{"compound": "ScZr₅N₄", "space_group": "No. 12", "method": "ML-r²SCAN", "ρ(300 K) [μΩ·cm]": 58}
{"compound": "HfAl₃Zn₁₃Ni₂", "space_group": "No. 6", "method": "ML-r²SCAN", "ρ(300 K) [μΩ·cm]": 22.4}
{"compound": "Cu4Zn3Si", "space_group": "P4/mmm", "method": "ML-GGA-PBEsol", "ρ(300 K) [μΩ·cm]": 6.8}
{"compound": "RhPt₃As₈", "space_group": "No. 10", "method": "ML-r²SCAN", "ρ(300 K) [μΩ·cm]": 26.2}
{"compound": "ThAg₂Si₂", "space_group": "No. 139", "method": "ML-r²SCAN", "ρ(300 K) [μΩ·cm]": 21.8}
{"compound": "ThNi2Si2", "space_group": "I4/mmm", "method": "ML-r²SCAN", "ρ(300 K) [μΩ·cm]": 19.0}
{"compound": "Ca4Au3Pb", "space_group": "P4/mmm", "method": "ML-r²SCAN", "ρ(300 K) [μΩ·cm]": 22.5}
{"compound": "Cu2HfIn", "space_group": "Fm-3m", "method": "ML-PBEsol with spin–orbit coupling", "ρ(300 K) [μΩ·cm]": 12.9}
{"compound": "Pa₂Fe₂Sn₅SbPt₂", "space_group": "No. 25", "method": "ML-r²SCAN", "ρ(300 K) [μΩ·cm]": 77}
{"compound": "Zr₄Ge₃Si", "space_group": "No. 11", "method": "ML-r²SCAN", "ρ(300 K) [μΩ·cm]": 26.6}
{"compound": "AgCo₃", "space_group": "No. 59", "method": "ML-GGA-PBEsol", "ρ(300 K) [μΩ·cm]": 4.34}
{"compound": "Sc₆RhC₄", "space_group": "No. 139", "method": "ML-GGA-PBEsol", "ρ(300 K) [μΩ·cm]": 31.2}
{"compound": "TaPt2", "space_group": "Fd-3m", "method": "ML-GGA-PBEsol", "ρ(300 K) [μΩ·cm]": 43.2}
{"compound": "YPtIn", "space_group": "No. 62", "method": "ML-r²SCAN", "ρ(300 K) [μΩ·cm]": 36.1}
{"compound": "Zr₆Ti₃Ge₂W", "space_group": "No. 123", "method": "ML-PBEsol with spin–orbit coupling", "ρ(300 K) [μΩ·cm]": 113}
{"compound": "Sr₂Ni₃Cu₅", "space_group": "No. 72", "method": "ML-r²SCAN", "ρ(300 K) [μΩ·cm]": 19.6}